A silicon-on-oxygen antisite defect in triclinic Ga2Si3O9 [P-1] was studied in ML-r²SCAN with HSE06 band edges (remark: further charges may be stable), where its E(+/0) - E_VBM equals 3.61 eV.
Copper-site gallium in tetragonal Cu2MgGeTe4 [I-42m] was studied in ML-r²SCAN+rVV10 with HSE06 band edges (remark: further charges may be stable), where its E(+/0) - E_VBM equals 0.67 eV.
A bismuth-on-sulfur antisite defect in monoclinic BiScS3 [P21/m] was studied in ML-DD-RSH-CAM (remark: further charges may be stable), where its E(+/0) - E_VBM equals 0.87 eV.
Within ML-DD-RSH-CAM, a vacancy on the tin sublattice in orthorhombic Sr3SnO [Pnma] (remark: further charges may be stable) is found to have an E(+/0) - E_VBM of 0.46 eV.
Gallium-site silicon in cubic ordered Ga0.75Al0.25As [P-43m] was studied in ML-HSE06 (remark: further charges may be stable), where its E(+/0) - E_VBM equals 1.67 eV.
Within ML-r²SCAN with HSE06 band edges, a lanthanum-on-potassium antisite defect in monoclinic KLaPdO3 [C2/m] (remark: further charges may be stable) is found to have an E(+/0) - E_VBM of 1.85 eV.
Within ML-r²SCAN with HSE06 band edges, oxygen-site chlorine in orthorhombic Sn2OAs2 [Cmc21] (remark: further charges may be stable) is found to have an E(+/0) - E_VBM of 0.91 eV.
Within ML-r²SCAN with HSE06 band edges, molybdenum-site cobalt in orthorhombic aluminium molybdate (remark: further charges may be stable) is found to have an E(+/0) - E_VBM of 1.58 eV.
Cadmium-site tin in tetragonal ordered Cd0.2Zn0.8Se [I-4m2] was studied in ML-HSE06 (remark: further charges may be stable), where its E(+/0) - E_VBM equals 1.35 eV.
S on Cl's site in RbHgCl3 [Pnma] was studied in ML-HSE06 (remark: further charges may be stable), where its E(+/0) - E_VBM equals 1.51 eV.
Within ML-r²SCAN with HSE06 band edges, a vacancy on the fluorine sublattice in monoclinic SrSF [C2/m] (remark: further charges may be stable) is found to have an E(+/0) - E_VBM of 1.82 eV.
Within ML-HSE06, titanium-site scandium in monoclinic TiAs2O7 (titanium pyroarsenate) [C2/c] (remark: further charges may be stable) is found to have an E(+/0) - E_VBM of 0.46 eV.
A vacancy on the yttrium sublattice in cubic Y3NbO7 [I213] was studied in ML-HSE06 (remark: further charges may be stable), where its E(+/0) - E_VBM equals 1.40 eV.
Within ML-HSE06, magnesium-site aluminum in orthorhombic Rb2Mg5Te3S3 [Ibam] (remark: further charges may be stable) is found to have an E(+/0) - E_VBM of 2.70 eV.
Within ML-DD-RSH-CAM, antimony-site tungsten in orthorhombic LaSb3O9 [Cmcm] (remark: further charges may be stable) is found to have an E(+/0) - E_VBM of 4.14 eV.
Within ML-HSE06, oxygen-site carbon in triclinic Sr3MoO6 [P1] (remark: further charges may be stable) is found to have an E(+/0) - E_VBM of 3.02 eV.
Within ML-r²SCAN+rVV10 with HSE06 band edges, silver-site strontium in orthorhombic AgVO3·H2O [Pnma] (remark: further charges may be stable) is found to have an E(+/0) - E_VBM of 2.32 eV.
Zinc-site europium in orthorhombic Zn2As2O7 (zinc pyroarsenate) [Cmc21] was studied in ML-r²SCAN with HSE06 band edges (remark: further charges may be stable), where its E(+/0) - E_VBM equals 3.02 eV.
Sulfur-site chlorine in monoclinic Cu2CdSiSSe3 [Cm] was studied in ML-r²SCAN with HSE06 band edges (remark: further charges may be stable), where its E(+/0) - E_VBM equals 1.63 eV.
Mg on Te's site in Mg3BeTe4 [P-43m] was studied in ML-r²SCAN+rVV10 with HSE06 band edges (remark: further charges may be stable), where its E(+/0) - E_VBM equals 1.81 eV.
Boron-site silicon in cubic BP (boron monophosphide) [F-43m] was studied in ML-r²SCAN with HSE06 band edges (remark: further charges may be stable), where its E(+/0) - E_VBM equals 1.88 eV.
Magnesium-site thulium in trigonal Mg3Sb2 (trimagnesium diantimonide) [P-3m1] was studied in ML-r²SCAN+rVV10 with HSE06 band edges (remark: further charges may be stable; 4f levels left out), where its E(+/0) - E_VBM equals 0.61 eV.
Interstitial lithium in monoclinic ZrI2 (zirconium(II) iodide) [P21/m] was studied in ML-HSE06 (remark: further charges may be stable), where its E(+/0) - E_VBM equals 0.53 eV.
Within ML-r²SCAN with HSE06 band edges, the phosphorus self-interstitial in tetragonal MgAl4SiP6 [P-421m] (remark: further charges may be stable) is found to have an E(+/0) - E_VBM of 1.18 eV.
O on Sb's site in BiSbSe3 [Pnma] was studied in ML-r²SCAN+rVV10 with HSE06 band edges (remark: further charges may be stable), where its E(+/0) - E_VBM equals 0.49 eV.
Within ML-DD-RSH-CAM, scandium-site zirconium in orthorhombic Sc3GaTe6 [Cmc21] (remark: further charges may be stable) is found to have an E(+/0) - E_VBM of 1.05 eV.
Within ML-r²SCAN with HSE06 band edges, samarium-site iron in monoclinic CsSm(CO3)2 [C2/c] (remark: further charges may be stable; 4f levels left out) is found to have an E(+/0) - E_VBM of 0.96 eV.
Within ML-HSE06, interstitial H in ZnSnO3 [R-3] (remark: further charges may be stable) is found to have an E(+/0) - E_VBM of 3.36 eV.
Within ML-DD-RSH-CAM, the zinc self-interstitial in tetragonal Mn2ZnAs2 [P42/nmc] (remark: further charges may be stable) is found to have an E(+/0) - E_VBM of 0.80 eV.
Selenium-site fluorine in tetragonal Mg3BaSe4 [P4/mmm] was studied in ML-r²SCAN with HSE06 band edges (remark: further charges may be stable), where its E(+/0) - E_VBM equals 2.03 eV.
Within ML-HSE06, Ir vacancy in Hf7IrO16 [P-1] (remark: further charges may be stable) is found to have an E(+/0) - E_VBM of 0.31 eV.
A lithium-on-niobium antisite defect in rhombohedral Li8SbNb7O24 [R3] was studied in ML-HSE06 (remark: further charges may be stable), where its E(+/0) - E_VBM equals 1.74 eV.